Surrogate-model predictions for possibly hypothetical materials (not calculations):

glassy Sc0.55Ti0.28Si0.17O1.725 by ML-DFT-r2SCAN (remark: a learned potential made the glass) → static dielectric constant 18
glassy Sn0.42Zn0.3Al0.28O1.56 by ML-DFT-r2SCAN (remark: a learned potential made the glass) → static dielectric constant 13
glassy Si0.66B0.18Ge0.16O1.91 by ML-DFT-r2SCAN (remark: a learned potential made the glass) → static dielectric constant 4.0
amorphous Al66Mg34 oxynitride with 23% N by ML-DFT-r2SCAN (remark: a learned potential made the glass) → static dielectric constant 9
glassy Ta0.45Ge0.32Te0.23O2.225 by ML-DFT-r2SCAN (remark: a learned potential made the glass) → static dielectric constant 14
glassy P0.57Ga0.31B0.12O2.07 by ML-DFT-r2SCAN (remark: a learned potential made the glass) → static dielectric constant 5.4
amorphous Al48Hf34La18 oxynitride with 47% N by ML-DFT-r2SCAN (remark: a learned potential made the glass) → static dielectric constant 18
amorphous Te64Ba30Zr6 oxide by ML-DFT-r2SCAN (remark: a learned potential made the glass) → static dielectric constant 16
glassy ZrAlBOxNy (Zr:Al:B = 55:38:7, O:N = 78:22) by ML-DFT-r2SCAN (remark: a learned potential made the glass) → static dielectric constant 18
amorphous Sb20Ge5In4Se71 by ML-DFT-r2SCAN (remark: a learned potential made the glass) → static dielectric constant 18
glassy Y0.69Si0.18Zr0.13O1.655 by ML-DFT-r2SCAN (remark: a learned potential made the glass) → static dielectric constant 17
glassy La0.51Al0.42Pb0.05Te0.02O1.485 by ML-DFT-r2SCAN (remark: a learned potential made the glass) → static dielectric constant 18
amorphous Si80Y20 oxynitride with 63% N by ML-DFT-r2SCAN (remark: a learned potential made the glass) → static dielectric constant 10
glassy Sn0.67Si0.33O2 by ML-DFT-r2SCAN (remark: a learned potential made the glass) → static dielectric constant 10
amorphous Si73Al14Zn13 oxide by ML-DFT-r2SCAN (remark: a learned potential made the glass) → static dielectric constant 4.9
glassy B0.54P0.46O1.96 by ML-DFT-r2SCAN (remark: a learned potential made the glass) → static dielectric constant 4.3
amorphous Hf72Al25La3 oxide by ML-DFT-r2SCAN (remark: a learned potential made the glass) → static dielectric constant 17
melt-quenched amorphous Hf0.72Sn0.16As0.12 by ML-DFT-r2SCAN (remark: a learned potential made the glass) → static dielectric constant 19
glassy Mo0.24Ag0.11Si0.51N0.14 (ρ = 2.528 g/cm³) by ML-DFT-r2SCAN (remark: a learned potential made the glass) → static dielectric constant 18
glassy MgAlSrOxNy (Mg:Al:Sr = 51:42:7, O:N = 69:31) by ML-DFT-r2SCAN (remark: a learned potential made the glass) → static dielectric constant 10
glassy SiBOxNy (Si:B = 82:18, O:N = 26:74) by ML-DFT-r2SCAN (remark: a learned potential made the glass) → static dielectric constant 7.0
amorphous Sb33Se62Te5 by ML-DFT-r2SCAN (remark: a learned potential made the glass) → static dielectric constant 28
glassy Zr0.3Bi0.26Nb0.23La0.21O1.88 by ML-DFT-r2SCAN (remark: a learned potential made the glass) → static dielectric constant 25
amorphous Ti63Al32Ta5 oxide by ML-DFT-r2SCAN (remark: a learned potential made the glass) → static dielectric constant 21
glassy Si0.69C0.2N0.11 (ρ = 2.515 g/cm³) by ML-DFT-r2SCAN (remark: a learned potential made the glass) → static dielectric constant 16
glassy In0.68La0.19Al0.13O1.5 by ML-DFT-r2SCAN (remark: a learned potential made the glass) → static dielectric constant 17
glassy Ge0.22Te0.61Se0.17 by ML-DFT-r2SCAN (remark: a learned potential made the glass) → static dielectric constant 22
glassy Ge0.39As0.1Te0.42Se0.09 by ML-DFT-r2SCAN (remark: a learned potential made the glass) → static dielectric constant 24
glassy SiCaYOxNy (Si:Ca:Y = 74:16:10, O:N = 81:19) by ML-DFT-r2SCAN (remark: a learned potential made the glass) → static dielectric constant 8
glassy In0.49Zn0.32Mg0.19O1.245 by ML-DFT-r2SCAN (remark: a learned potential made the glass) → static dielectric constant 14
glassy Ta0.89In0.11O2.39 by ML-DFT-r2SCAN (remark: a learned potential made the glass) → static dielectric constant 19
glassy SiBOxNy (Si:B = 82:18, O:N = 79:21) by ML-DFT-r2SCAN (remark: a learned potential made the glass) → static dielectric constant 4.4